Surrogate-model predictions

At the ML-predicted r2SCAN+rVV10 level, K(110)/berlinite-structured GaPO₄(011̄2) (remark: this method failed a lab check: a work of adhesion's change between two substrates) shows a separation work of 1.57 J/m^2.
At the ML-predicted r2SCAN+rVV10 level, an orthorhombic SrSn(010)/orthorhombic MgGeN₂(100) junction (remark: this method failed a lab check: work of separation) shows an ideal work of separation (W_sep) of 1.53 J/m^2.
According to ML-predicted r2SCAN+rVV10, a cubic TiRu(100)/cubic TiIr₃(100) junction has an ideal work of separation (W_sep) of 6.06 J/m^2.
According to ML-predicted r2SCAN+rVV10, a rhombohedral LaSb₅O₁₂(101̄4)/orthorhombic Sr₂SnS₄(010) junction has an ideal work of separation (W_sep) of 0.88 J/m^2.